Approximate values: calculated results with some random noise added.

The approximate DFT-r2SCAN prediction for the upper-bound estimate of the three-dimensional migration energy barrier of interstitial Co (Co_i) diffusion in rutile tin(IV) oxide (+3 charge state) (remark: At the highest saddle the closed shell isn't the lowest electronic state; If the spin changes on the way, to 2 unpaired electrons, the barrier in r2SCAN could be as low as 1.11 eV; If the spin changes on the way, to 2 unpaired electrons, the barrier in HSE06 could be as low as 0.92 eV; If the spin changes on the way, to 4 unpaired electrons, the barrier in r2SCAN in the smaller cell could be as low as 1.18 eV) is 2.7 eV.
Turning to the crystalline Zr3TaC4/ZrO2 interface, interfacial oxygen 7 nm⁻² (remark: a learned potential made the glass), the approximate DFT-r2SCAN W_sep (unrelaxed) amounts to 2.70 J m-2.
Our approximate DFT-HSE06 estimate of the metastable (+/2+) level's depth below the conduction band minimum for a pair made of interstitial O and interstitial O in HfZrO4 (hafnium zirconate) (Pc, alloy in an ordered configuration) is 3.9 eV.
The approximate DFT-HSE06 result for the metastable (2-/-) level's depth below the conduction band minimum of C on B's site next to C on B's site in BN (F-43m) is 0.8 eV.
Property: lowest obtained energy ΔE_min at 4.04 Å defect spacing and charge -1, measured from the closest-pair configuration; system: a pair made of a N-for-O substitution and a Mg-for-Zn substitution in InGaZnO4 (indium gallium zinc oxide) (P2/m, alloy in an ordered configuration); approximate DFT-r2SCAN value: 0.0 eV.
Evaluating the change in electron Schottky barrier height for Sb substituting for Si in atomic layer 2 (site 3, coordinated by 1 Ti, 2 Ge and 2 Si) in sample 2 of an amorphous Ti0.62(Si,Ge)0.38 contact on Si0.5Ge0.5 with approximate r²SCAN (Ansatz, unrelaxed) gives -0.21 eV.
Q: What is the approximate DFT-r2SCAN interfacial segregation energy relative to bulk GaN for oxygen occupying the nitrogen site at the boundary between the AlN layer and the underlying GaN(0001) (2.85×10¹⁴/cm²)? A: about 0.12 eV.
Evaluating the segregation energy with respect to a bulk site for the phosphorus interstitial at site 1 (4 Ti, 2 Ge and 1 Si neighbours) in an amorphous Ti0.62(Si,Ge)0.38 contact layer on Si0.5Ge0.5 (sample 4) with approximate r²SCAN (VASP, relaxed) gives about -0.97 eV.
For the pair binding energy (neutral defects, positive means attraction) of a vacancy of Si next to interstitial H in zinc-blende SiGe (F-43m, an ordered alloy), approximate DFT-HSE06 yields 2.12 eV.
Applied to S in place of As at the interface of Al0.5Ga0.5As on GaAs(001) (0.78×10¹⁴ per cm²), approximate DFT-r2SCAN gives the interfacial segregation energy relative to bulk Al0.5Ga0.5As as about 0.02 eV.
For monolayer ZrS3 stacked on monolayer WS2, the electron barrier from the bottom layer into the top layer at the approximate r²SCAN+rVV10 with HSE06 band edges level of theory is -0.49 eV.
Modelling As incorporated on Ge or Si sites at the boundary between the Si0.5Ge0.5 layer and the underlying Si(001) (0.84×10¹⁴/cm²) (remark: the alloy is an ordered stand-in) with approximate DFT-r2SCAN, one finds that the E(impurity at interface) − E(impurity in bulk Si) is 0.04 eV.
If approximate DFT-HSE06 is used for Sb in place of Ge or Si at the interface of Ge on Si0.25Ge0.75(001) (1.59×10¹⁴ per cm²) (remark: the alloy is an ordered stand-in), the resulting partitioning energy (bulk Ge minus bulk Si0.25Ge0.75) is 0.17 eV.
Within approximate DFT-r2SCAN, the metastable (+/2+) level relative to the valence band maximum for a pair made of H at an interstitial site and an Y-for-Ca substitution in cubic calcium difluoride (remark: Y_Ca–H_i(+2) is lower with its parts further apart) comes to 4.66 eV.
For Zr migration by the vacancy mechanism in Ta (Im-3m, bcc, on Ta's site, paired with a vacancy of Ta), we find the approximate DFT-r2SCAN activation energy for diffusion (E_a) to be about 3.54 eV.
The predicted electron injection barrier for Mo2B in contact with AlGaN2 (000-1) (remark: this method failed its lab check), using approximate r²SCAN with HSE06 band edges, is about 1.5 eV.
Using approximate r²SCAN+rVV10 with HSE06 band edges, we find that the hole barrier from the film into the substrate for the MgB7 (010)/AgBr (100) heterojunction is about 0.7 eV.
Approximate r²SCAN (VASP, on a learned potential's structure, cutoff ev: 450, mesh ang: 32) segregation energy per point defect for a Σ19(331) grain boundary in Ir with its roomy atom taken out: -0.2 eV.
